Estimated by a model fitted to DFT

When the hydrogen-chromium pair (H_i–Cr_i) in bixbyite In2O3 is calculated with surrogate hybrid DFT (HSE06), the Eb for neutral pair from neutral constituents (positive means attraction) is 0.4 eV.
When the gallium-carbon pair (Ga_C–C_Si) in 4H-SiC is calculated with surrogate hybrid DFT (HSE06), the Eb for C_Si⁰ + Ga_C¹⁻ -> (C_Si–Ga_C)¹⁻ (positive means attraction) is 1.45 eV.
We ran surrogate hybrid DFT (HSE06) on the oxygen-strontium pair (O_i–Sr_Al) in α-Al2O3 and found that its Eb for Sr_Al⁰ + O_i¹⁺ -> (Sr_Al–O_i)¹⁺ (positive means attraction) is 1.33 eV.
When the tellurium-calcium pair (Te_N–Ca_Ga) in wurtzite GaN is calculated with estimated hybrid DFT (HSE06), the Eb for Ca_Ga⁰ + Te_N¹⁺ -> (Ca_Ga–Te_N)¹⁺ (positive means attraction) is 1.03 eV.
When the iron-scandium pair (Fe_i–Sc_Hf) in m-HfO2 is calculated with ML-estimated hybrid DFT (HSE06), the Eb for neutral pair from neutral constituents (positive means attraction) is 3.58 eV.
We ran surrogate hybrid DFT (HSE06) on the sodium-lanthanum pair (Na_In–La_Ga) in monoclinic InGaZnO4 in P2/m (atomically ordered alloy) and found that its Eb for La_Ga⁰ + Na_In¹⁻ -> (La_Ga–Na_In)¹⁻ (positive means attraction) is 0.36 eV.
When Be on Zr's site next to interstitial K in HfZrO4 in Pc (an ordered alloy) is calculated with surrogate hybrid DFT (HSE06), the Eb for Fermi level at the conduction band minimum (positive means attraction) is 0.97 eV.